Estimated by a model fitted to DFT

The nearest-neighbour configuration of an extra Cu atom between lattice sites and the Cu_i defect in monoclinic HfO2 was studied in surrogate HSE06 (remark: shallow levels aren't counted), where its +2/0 charge-state transition energy above the VBM equals 4.41 eV.
An extra O atom between lattice sites next to one Fe atom in an interstitial position in beta-Si3N4 in P63/m was studied in surrogate HSE06 (remark: shallow levels aren't counted), where its transition level above valence band (+2/+1) equals 0.54 eV.
Mo in place of one Ga atom next to a missing O atom in β-Ga2O3 was studied in ML-HSE06 (remark: shallow levels aren't counted), where its +2/+1 charge-state transition energy above the VBM equals 2.34 eV.
Within ML-estimated HSE06, the C_O-V_Zr pair in monoclinic ZrO2 in P21/c (remark: shallow levels aren't counted) is found to have a ε(-1/-2) above the valence band maximum of 4 eV.
One Be atom in place of a host Ga atom immediately neighbouring Cl at an interstitial site in zinc-blende GaAs was studied in estimated HSE06 (remark: shallow levels aren't counted), where its location of ε(0/-1) above the valence band edge equals 1.09 eV.
Within estimated HSE06, a complex of a single Ag atom replacing Si and the Ni_i defect at nearest-neighbour separation in diamond cubic Si in Fd-3m (remark: shallow levels aren't counted) is found to have a location of ε(0/-1) above the valence band edge of 0.69 eV.
Within estimated HSE06, Sc on Al's site next to interstitial H in α-Al2O3 (remark: shallow levels aren't counted) is found to have a +1/-1 level, VBM-referenced of 5.21 eV.
Interstitial Cl beside a Mo_Zn substitution in wurtzite ZnO in P63mc was studied in ML-estimated HSE06 (remark: shallow levels aren't counted), where its ε(+3/+2) above the valence band maximum equals 1.23 eV.
Within ML-predicted HSE06, a Fe_Sc substitution paired with a Mn_Sc substitution in cubic Sc2O3 in Ia-3 (remark: shallow levels aren't counted) is found to have a transition level above valence band (+3/+2) of 0.35 eV.
The P_B-K_i complex in zinc-blende BAs was studied in estimated HSE06 (remark: shallow levels aren't counted), where its ε(+1/0) − E_V equals 1.77 eV.
Within ML-predicted HSE06, substitutional P on the N sublattice paired with a C atom at an interstitial site in orthorhombic Si2N2O (remark: shallow levels aren't counted) is found to have a position of the +2/+1 level above the VBM of 1.41 eV.
A complex of fluorine replacing an oxygen atom and lutetium on the yttrium site in cubic Y2O3 in Ia-3 was studied in ML-HSE06 (remark: shallow levels aren't counted), where its thermodynamic +1/0 level above the valence band equals 5.05 eV.
Within ML-predicted HSE06, the Be_B-F_i complex in bulk hexagonal BN (remark: shallow levels aren't counted) is found to have a transition level for 0/-2 relative to the VBM of 2.7 eV.
Within ML-estimated HSE06, one Lu atom in place of a host In atom and Si on the O sublattice side by side in bixbyite In2O3 in Ia-3 (remark: shallow levels aren't counted) is found to have a E(+6/+4) − E_VBM of 1.34 eV.
The Ti_Hf-Zn_Hf pair in HfSiO4 in I41/amd was studied in surrogate HSE06 (remark: shallow levels aren't counted), where its ε(-2/-3) − E_V equals 4.52 eV.
Within ML-predicted HSE06, substitutional Ag on the Ti sublattice next to Hf replacing a Ti atom in anatase TiO2 in I41/amd (remark: shallow levels aren't counted) is found to have a 0/-1 level relative to the VBM of 1.15 eV.